Compound  Symmetry  System  Method  Remark  Result
Y2RuAlC  P4/mmm  (103) surface  ML-DFT-r2SCAN  -  work function 3.27 eV
melt-quenched amorphous Y0.49Li0.44Zr0.07O0.63N0.31  -  -  ML-DFT-r2SCAN  a learned potential made the glass  εs 17.6
melt-quenched amorphous Sn22In19As13Se46  -  -  ML-r²SCAN+rVV10  a learned potential made the glass  formation energy per atom (E_form) -0.31 eV/atom
ZnMnP2O7  C2  -  ML-r²SCAN+U  -  valence-band hole effective mass 13.4 m_0